Estimates for ideal, clean interfaces

When P6/mmm AlB2(0001) on Fm-3m Rb2Te(111) is calculated with estimated r²SCAN+rVV10 (remark: this method failed a lab check: work of separation), the work of separation per unit area is 0.37 J m⁻².
We ran estimated r²SCAN+rVV10 on Pnma MoO3(100) on Cmcm InPO4(011) and found that its work of separation per unit area is 0.25 J m⁻².